Surrogate-model predictions

monoclinic HfO2 [P21/c], Mg on Hf's site next to interstitial Co by surrogate HSE06 -> energy lowering upon pairing, Mg_Hf(-2) + Co_i(+2) → Mg_Hf–Co_i(0) 1.8 eV